Within ML-r²SCAN+rVV10, glassy Zn0.65Ga0.18In0.17O1.175 (remark: a learned potential made the glass) is found to have a density (d) of 5.75 g/cm³.
a SnS2 (0001) (P-3m1)/GeTe (110) (Fm-3m) stack was studied in ML-r²SCAN+rVV10 (remark: this method failed a lab check), where its ideal work of separation equals 0.24 J/m2.
Within ML-DFT-r2SCAN, a crystalline Mo3PbC4/ZrO2 gate stack (remark: a learned potential made the glass) is found to have an unrelaxed Wad of 1.16 J/m2.
Within ML-DFT-r2SCAN, the (100) surface of Ca2MgMoO6 (P-1) (from the bulk band edges) is found to have a VBM depth below vacuum of 6.95 eV.
FeAl4Sb5 (Imm2, no. 44) was studied in ML-HSEsol, where its static relative permittivity equals 12.9.
Within ML-r²SCAN with HSE06's shift, amorphous Ti45Ta34Si21 oxide (remark: a learned potential made the glass; this method failed a lab check) is found to have a predicted Tauc gap of 4.34 eV.
KTaO3/Ba0.5Sr0.5HfO3 on PbSnO3(001) was studied in an ML model of a dielectric-dependent hybrid + SOC (remark: this method failed a lab check), where its valence band discontinuity ΔEv (positive if higher in the first layer) equals 0.38 eV.
Within ML-DFT-r2SCAN, Ba3Sc2O5Te (P4/mmm, no. 123) is found to have a r2SCAN electronic dielectric constant of 4.90.
Within ML-r²SCAN+rVV10 with HSE06 band edges, monolayer MoS2 on a Mo (110) electrode (remark: this method failed a lab check) is found to have a ΦBn of 0.75 eV.
Within ML-r²SCAN+rVV10, amorphous Mo37Zr26Hf27W10 oxide (remark: a learned potential made the glass) is found to have a density (d) of 6.07 g/cm³.
Within ML-DFT-r2SCAN, Zr4Nb6N9 (Pbam, no. 55) is found to have a predicted E_gap of 0.00 eV.
Within ML-DFT-r2SCAN, CeV5C4 (C2/m, no. 12) is found to have a shear elastic modulus of 94 GPa.
Within an ML model of a learned potential, amorphous Ta47As40Y13 oxynitride with 24% N is found to have a mass per unit volume of 5.97 g/cm³.
Within ML-r²SCAN+rVV10, a (111)-oriented surface of KSrHgSb (F-43m, no. 216) is found to have a surface energy γ of 0.50 J/m2.
A (0001)-oriented surface of NiW2S4F2 (P-3m1, no. 164) was studied in ML-DFT-r2SCAN, where its VBM depth below vacuum equals 5.99 eV.
Within ML-r²SCAN+rVV10 with HSE06 band edges, PrH2 (111) (Fm-3m) deposited on Ag2BaSnS4 (001) (I222) (remark: this method failed a lab check; 4f levels left out) is found to have a ΦBn of 0.27 eV.